Machine-learning estimates for known or invented materials:

zinc cobalt sulfide (Zn3CoS4) (No. 121), interstitial S (S(i)) diffusion, path: the easiest by ML-HSE06 on a learned potential's paths => migration barrier Em 0.56 eV
Ca1 Sb4 Te7 (No. 164), Te vacancy (Vac(Te)) diffusion, ion charge: -2, path: the easiest by ML-HSE06 on a learned potential's paths => migration barrier Em 1.12 eV
RbTlO (C2/m), O migration by the vacancy mechanism, charge: -2, path: the easiest by ML-r²SCAN on a learned potential's paths => migration barrier Em 0.66 eV
barium niobium oxide (Ba5Nb2O12) (No. 5), Ba vacancy (Vac(Ba)) diffusion, ion charge: 3, path: the easiest by ML-r²SCAN on a learned potential's paths => migration barrier Em 1.18 eV